MgSe₁₋ₓTeₓ (x = 0.25)/InₓAl₁₋ₓAs (x = 0.75) interface, (001) orientation, at the in-plane lattice constant of GaSb / ML-HSE06 with spin–orbit coupling (remark: this method failed a lab check) / CBM of In₀.₇₅Al₀.₂₅As relative to MgSe₀.₇₅Te₀.₂₅ -1.05 eV
largely disordered FeCa/a-Al₂O₃, with 7 O/nm² at the interface / ML-r²SCAN (remark: a learned potential made the glass; this method failed a lab check) / eWF 3.23 eV
amorphous Ge43Si9Sb6Se42 / ML-r2SCAN+rVV10 (remark: a learned potential made the glass) / Young's modulus of elasticity 34.9 GPa
amorphous Ag31Se64Ga5 / ML-r2SCAN+rVV10 (remark: a learned potential made the glass) / energy of formation from the elements -0.04 eV atom⁻¹
a-GaAlTeS (atomic ratio Ga:Al:Te:S = 26:13:19:42) / an ML model of a learned potential / mass per unit volume 3.74 g/cm³
orthorhombic PbBa₄Se₅ in #21 / ML-r2SCAN+rVV10 / CBM effective mass 0.45 m_e
monoclinic Ta₂Lu₂Ge₃O₁₃ in #4 / ML-r2SCANh (remark: without LO-TO splitting) / highest Γ-point phonon frequency 943 1/cm
triclinic ZrPbCa₂O₆ in #2, temperature: 300 / ML-r²SCAN / isotropic average of the lattice thermal conductivity tensor at 300 K without isotopic disorder (phonon Boltzmann equation, r2SCAN meta-GGA) 3.7 W/m-K
monoclinic TiFeO₂ in #11 / ML-HSE / high-frequency dielectric constant 8.1
hexagonal ZrRhAlO₅ in #186, neutral O vacancy (VO), at the O-rich extreme / ML-r²SCAN / formation energy E_f 3.97 eV
triclinic Sn₈Mg₁₆Si₈SbP₃₁ in #1, (201) slab / ML-r²SCAN / specific surface energy 0.83 J/m2
CaLaAgF6 in P3 / ML-r²SCAN (remark: without LO-TO splitting) / highest Γ-point phonon frequency 403 1/cm